# ML estimates for materials that may not exist (not calculations)

According to ML-HSE, HgPbCl6 (P-31c, no. 163) has an estimated electronic band gap of 2.53 eV.
According to ML-HSE, HfSiGeN4 (Pnma, no. 62) has an estimated electronic band gap of 3.16 eV.
At the ML-r²SCAN level, Cs3RbGa4O8 (R-3m, no. 166) shows a r2SCAN high-frequency relative permittivity of 3.17.
At the ML-r²SCAN level, c-BN(001) with a TiTe overlayer shows an interface energy of 2.54 J/m2.
At the ML-r2SCAN+D3 level, a-S0.5Se0.24Sb0.16Ga0.1 (remark: a learned potential made the glass) shows a formation energy of -0.17 eV per atom.
At the ML-r2SCAN+rVV10 level, monoclinic NdS2(100) with a PbFCl-type NdOCl(001) overlayer (remark: this method failed a lab check) shows a work of separation of 0.72 J/m2.
According to ML-r²SCAN, CaMgSnS4 (R32, no. 155) (remark: without LO-TO splitting) has a highest-frequency Γ mode without LO–TO splitting of 377 cm⁻¹.
According to ML-r2SCAN+rVV10, CsNbHg6GeTe3As14 (P-1, no. 2) has an estimated electronic band gap of 0.33 eV.
According to ML-HSE06 with spin–orbit coupling, the junction between AlAs0.125P0.3125Sb0.5625 and InxAl1−xAs (x = 0.25), (001) orientation, at the in-plane lattice constant of InP (remark: this method failed a lab check) has a conduction band offset of In0.25Al0.75As with respect to AlAs0.125P0.3125Sb0.5625 of 0.04 eV.
According to ML-HSE06 with spin–orbit coupling, the junction between Hg0.1875Zn0.8125S0.8125Te0.1875 and MgS1−xTex (x = 0.125), (001) orientation, at the in-plane lattice constant of GaAs (remark: this method failed a lab check) has a valence band offset of Hg0.1875Zn0.8125S0.8125Te0.1875 with respect to MgS0.875Te0.125 of 0.63 eV.
At the ML-r2SCAN with HSE06 band edges level, AlGaN2(0001) with a VP overlayer (remark: this method failed a lab check) shows an electron barrier height of 1.94 eV.
At the ML-r²SCAN level, NaMn3CrTe5 (Ama2) shows an estimated electronic band gap of 0.05 eV.
At the ML-r2SCAN+U+rVV10 level, Fe12Sb2O21 (P2_1/c, no. 14) shows an estimated electronic band gap of 1.78 eV.
At the ML-HSE06, on the structure from r2SCAN level, AlTiTaO6 (P4_2nm, no. 102) shows an electronic contribution to the relative permittivity at the HSE06 level of 4.76.
According to ML-r²SCAN, ZrHf3N4 (C2/m) has an incompressibility of 277 GPa.
At the ML-r²SCAN level, GaSb(001) with a VB2 overlayer shows an interface energy of 1.76 J/m2.
At the ML-r²SCAN level, a (11-20)-oriented surface of La7Nb3W4O30 (R3, no. 146) shows a surface energy of 0.87 J/m2.
According to ML-r2SCAN+D4, SiS2Se4 (R-3m, no. 166) has an incompressibility of 24.6 GPa.
At the ML-r²SCAN level, a (10-13)-oriented surface of Zr4Sc4ZnPbO16 (P6_3mc, no. 186) shows a surface energy of 1.24 J/m2.
According to ML-HSE, Mn2Au2O5 (P-1, no. 2) has an estimated electronic band gap of 0.61 eV.
At the ML-r2SCAN+rVV10 level, 2H-AgAlO2(11-20) with a cubic LaS(100) overlayer (remark: this method failed a lab check) shows a work of separation of 1.88 J/m2.
According to ML-r2SCAN+rVV10, BL SnBi2Se4 (remark: this method failed a lab check) has a work of separation of 0.297 J/m2.
According to ML-r²SCAN, CaLaFe8C2 (P6/mmm) has an incompressibility of 127 GPa.
At the ML-r²SCAN level, a (100)-oriented surface of Mn2Al2Ag2Se3S3 (P2_1/c, no. 14) shows a Cl adsorption energy (r2SCAN) of -0.22 eV.